Estimates, from a fitted model

For each compound: ML-estimated electrical resistivity ρ [μΩ cm]; ML-estimated thermal conductivity [W/(m K)]; ML-estimated Debye temperature θ_D [kelvin]; ML-estimated bulk modulus [GPa]; ML-estimated enthalpy of formation [eV/atom]
Fe2CuSe4 [Fd-3m]: 500, 2.5, 236, 75, -0.38
Eu2Mg3As7Au9 [P-6]: 120, 6.5, 179, 90, -0.48
Co3Sn2Au0.1S1.9: 300, 2.1, 331, 110, -0.36
GdAg13: 10, 73, 204, 100, -0.06
Sb12EuRh4: 270, 2.6, 243, 90, -0.46
BaRh2Al9 [P6/mmm]: 19, 41, 417, 90, -0.54
Ni2EuAs4: 210, 5.1, 262, 80, -0.60
BaNi2Ga9: 28, 28, 290, 77, -0.37
Au1.92Mn0.08Pb0.951 [Fd-3m]: 49, 15, 136, 90, -0.04
Eu2Mg3Ag9As7: 120, 2.6, 206, 68, -0.42
LaIr3Si: 62, 15, 275, 180, -0.79
CdSnN: 61, 17, 215, 64, 0.16
YNi4Sn12: 43, 19, 271, 90, -0.30
EuAuIn0.85Sr0.15: 100, 8, 167, 52, -0.73
Dy3Mn3NiSb2: 190, 1.9, 261, 76, -0.63
ScCr6Sn6: 180, 2.6, 347, 90, -0.11
Zr3Ge: 130, 9, 283, 110, -0.62
ordered K0.5Na0.5: 11, 67, 119, 4.6, 0.00
NaPt2Se2: 130, 6.8, 172, 60, -0.50
CrMnGe: 190, 7.1, 403, 110, -0.18
Mn1.03Cd0.1Sb: 110, 9, 244, 42, -0.21
MnAu5P: 36, 21, 155, 120, -0.10
Ni2RbS2: 180, 4.1, 230, 40, -0.74
GdAl1.66Si0.34: 90, 11, 355, 79, -0.62
Re0.92Mo0.08: 31, 30, 388, 360, -0.01
RhC: 90, 28, 463, 250, 0.15
EuSi2Pd1.93Au0.07: 46, 19, 270, 110, -0.85
Ga2CuS4 [Fd-3m]: 180, 2.2, 317, 80, -0.76
CaSn5 [P6/mmm]: 38, 21, 191, 45, -0.32
CoFP: 90, 9, 492, 120, -1.37
Zr2GeC [P6_3/mmc]: 37, 26, 472, 170, -0.96
LiNiP: 54, 17, 412, 90, -0.68